Fe23O25 in P-1; ML-r2SCAN+U; conduction-band effective mass: 23 m_0
SnBrF in P2_1/c; ML-DFT-r2SCAN; conduction-band effective mass: 0.7 m_0
RbNa3Lu4Sn4O16 in P21; ML-DFT-r2SCAN; conduction-band effective mass: 0.4 m_0
C11H7Cl2NS in P21; ML-r2SCAN+rVV10; conduction-band effective mass: 6 m_0
CaMg5S6 in C2/m; ML-DFT-r2SCAN; conduction-band effective mass: 0.4 m_0
CaLu2CuO5 in R-3, carriers: electrons; ML-HSE06 with spin-orbit coupling where it matters, over all directions; conduction-band effective mass: 6 m_0
C14H16N6O4 in P2_1; ML-r2SCAN+rVV10; conduction-band effective mass: 7 m_0
Ge14PH25C14Br2O6 in P1; ML-r2SCAN+rVV10; conduction-band effective mass: 1.6 m_0
Sr3GaB2Br3Cl12 in C2/m; ML-r2SCAN+rVV10; conduction-band effective mass: 0.9 m_0
Sn2V2O7 in C2/c; ML-DFT-r2SCAN; conduction-band effective mass: 3 m_0
Ag2ZrF6 in P42/mnm; ML-DFT-r2SCAN; conduction-band effective mass: 0.6 m_0
SrTlIN3Cl5 in R3m; ML-DFT-r2SCAN; conduction-band effective mass: 1.9 m_0